Surrogate-model predictions

Q: What does ML-r2SCAN+rVV10 give for Ta2Se (001)/Cs2S (100) (remark: this method failed a lab check: work of separation)?
A: The interface separation energy is 0.3 J/m².

Q: What does ML-r2SCAN+rVV10 give for BaS (100)/RbCaF3 (100)?
A: The interface separation energy is 0.98 J/m².